Hf3W on amorphous HfO2 / ML-r2SCAN meta-GGA (remark: a learned potential made the glass) / unrelaxed W_sep: 3.8 J/m²
HfRu on amorphous SiO2 / ML-r2SCAN meta-GGA (remark: a learned potential made the glass) / unrelaxed W_sep: 2.3 J/m²
CoNb/a-ZrO2 interface, interfacial oxygen 4.5 nm⁻² / ML-r2SCAN meta-GGA (remark: a learned potential made the glass) / unrelaxed W_sep: 3.4 J/m²
CuRu/a-HfO2 interface / ML-r2SCAN meta-GGA (remark: a learned potential made the glass) / unrelaxed W_sep: 1.5 J/m²